{"compound": "AuN2P3Y6", "space_group": "No. 12", "method": "ML-DFT (r2SCAN)", "shear elastic modulus [GPa]": 58}
{"compound": "Y3Cu4Zn2 intermetallic", "space_group": "No. 12", "method": "ML-DFT (r2SCAN)", "shear elastic modulus [GPa]": 23}
{"compound": "Cu4GeSi3", "space_group": "Pm", "method": "ML-DFT (r2SCAN)", "shear elastic modulus [GPa]": 52}
{"compound": "BiC2S2Y3", "space_group": "No. 156", "method": "ML-DFT (r2SCAN)", "shear elastic modulus [GPa]": 51}